Machine-learning estimates, not calculations

We ran ML-estimated r2SCAN+rVV10 on orthorhombic Ba2ZnAs2(110)/rhombohedral CdCl2(0001) and found that its W_sep is 0.29 J/m2.

When P63/mmc Ta4AlC3(0001) on P63mc GaN(0001)B is calculated with ML-estimated r2SCAN+rVV10 (remark: this method failed a lab check: work of separation), the W_sep is 4.1 J/m2.

We ran ML-estimated r2SCAN+rVV10 on orthorhombic Hf3AlN(021)/bcc Na(100) and found that its W_sep is 1.12 J/m2.

We ran ML-estimated r2SCAN+rVV10 on Pnma ScAlO3(001) on P-4m2 InGaAs2(100) [zincblende (110)] and found that its W_sep is 0.87 J/m2.

We ran ML-estimated r2SCAN+rVV10 on cubic RhSi(100)/cubic Na2Se(110) (remark: this method failed a lab check: work of separation) and found that its W_sep is 0.88 J/m2.

When cubic RuAl(111)/orthorhombic PdSi(011) is calculated with ML-estimated r2SCAN+rVV10, the W_sep is 5.14 J/m2.

We ran ML-estimated r2SCAN+rVV10 on P63/mmc Mg(10-10) on Im-3m Fe(110) and found that its W_sep is 2.59 J/m2.

When CuPd(110) on Mo2C(111) (ζ-Fe2N structure) is calculated with ML-estimated r2SCAN+rVV10 (remark: this method has passed no lab check, and failed one on pairs that react), the W_sep is 3.53 J/m2.